Predictions of a model fitted to DFT for real and hypothetical materials:

Calculations on GaIr2P (P21/c) with ML-DFT-r2SCAN yield an interband imaginary permittivity ε″ at 3 eV of 14.6.

With ML-DFT-r2SCAN, we obtain for SnPt4Sr2Ge3 (P-4m2) an interband imaginary permittivity ε″ at 3 eV of 6.00.

With ML-DFT-r2SCAN, we obtain for AlCuMg4 (C2/m) an interband imaginary permittivity ε″ at 3 eV of 5.42.

With ML-DFT-r2SCAN, we obtain for Pd2Ni2Nb2ScZr (Pmm2) an interband imaginary permittivity ε″ at 3 eV of 17.2.

With ML-DFT-r2SCAN, we obtain for Sn12Mg6Ba (R-3m) an interband imaginary permittivity ε″ at 3 eV of 11.4.

With ML-DFT-r2SCAN, we obtain for AlAu5Mg4 (P4/mmm) an interband imaginary permittivity ε″ at 3 eV of 3.54.

Calculations on Rh5La (P6/mmm) with ML-DFT-r2SCAN yield an interband imaginary permittivity ε″ at 3 eV of 14.5.

Calculations on Cu7Pt5 (C222) with ML-DFT-r2SCAN yield an interband imaginary permittivity ε″ at 3 eV of 11.2.